Estimated by a model fitted to DFT

{"compound": "h-BN", "system": "Na substitutional on B adjacent to a B-site vacancy (Na_B–V_B)", "method": "ML-HSE06", "binding energy E_b (neutral defects, positive if bound) [eV]": 4.54}
{"compound": "tetragonal rutile SnO2", "system": "B substitutional on Sn adjacent to interstitial N (B_Sn–N_i)", "method": "ML-predicted HSE06", "binding energy E_b (neutral defects, positive if bound) [eV]": 2.98}
{"compound": "GaN", "system": "Ga antisite on the N site adjacent to interstitial F (Ga_N–F_i)", "method": "surrogate HSE06", "remark": "shallow levels aren't counted", "(+5/+3) defect level above the top of the valence band [eV]": 0.19}
{"compound": "β-Si3N4", "system": "C_i migration, charge state -2", "method": "ML-estimated r2SCAN", "migration barrier [eV]": 0.97}
{"compound": "monoclinic HfO2", "system": "Fe substitutional on Hf adjacent to a P substitutional on Hf (Fe_Hf–P_Hf)", "method": "ML-HSE06", "remark": "shallow levels aren't counted", "(-1/-3) defect level above the top of the valence band [eV]": 4.45}
{"compound": "InGaZnO4", "space_group": "P2/m", "system": "Fe substitutional on Zn adjacent to a Ti substitutional on Zn (Fe_Zn–Ti_Zn), long-range-ordered alloy", "method": "ML-predicted HSE06", "binding energy E_b (Fe_Zn× + Ti_Zn•• ⇌ (Fe_Zn-Ti_Zn)••, positive if bound) [eV]": 0.16}
{"compound": "CdTe", "system": "Sb_i migration, charge state -1", "method": "estimated r2SCAN", "migration barrier [eV]": 0.69}
{"compound": "C", "space_group": "Fd-3m", "system": "Si on C's site next to interstitial C", "method": "estimated HSE06", "remark": "shallow levels aren't counted", "(-1/-2) defect level above the top of the valence band [eV]": 4.59}
{"compound": "zinc-blende GaAs", "space_group": "F-43m", "system": "Na on Ga's site next to a vacancy of Ga", "method": "ML-estimated HSE06", "binding energy E_b (Na_Ga′′ + V_Ga′′ ⇌ (Na_Ga-V_Ga)′′′′, positive if bound) [eV]": -0.55}
{"compound": "ordered ferroelectric HfZrO4", "system": "Cu_i migration, charge state +2", "method": "ML-predicted r2SCAN", "migration barrier [eV]": 1.72}
{"compound": "cubic In2O3", "system": "In-site vacancy adjacent to interstitial Cu (V_In–Cu_i)", "method": "surrogate HSE06", "remark": "shallow levels aren't counted", "donor ionization energy (+1/0) [eV]": 1.53}
{"compound": "rutile TiO2", "system": "Ru_i migration, charge state +3", "method": "ML-r2SCAN", "migration barrier [eV]": 2.16}
{"compound": "AlN", "system": "As substitutional on N adjacent to interstitial Cr (As_N–Cr_i)", "method": "ML-HSE06", "remark": "shallow levels aren't counted", "acceptor ionization energy (0/-1) [eV]": 5.31}
{"compound": "bulk 2H-WSe2", "system": "Sb_i migration, charge state +3", "method": "estimated HSE06", "migration barrier [eV]": 1.58}
{"compound": "tetragonal SrTiO3", "space_group": "I4/mcm", "system": "Sc substitutional on Ti adjacent to a Sn substitutional on Ti (Sc_Ti–Sn_Ti)", "method": "ML-HSE06", "binding energy E_b (Fermi level at the host's own trapped hole's level, positive if bound) [eV]": -0.19}
{"compound": "Si", "system": "substitutional C impurity adjacent to interstitial vanadium", "method": "surrogate HSE06", "binding energy E_b (C_Si× + vanadium_i× ⇌ (C_Si-vanadium_i)×, positive if bound) [eV]": 0.26}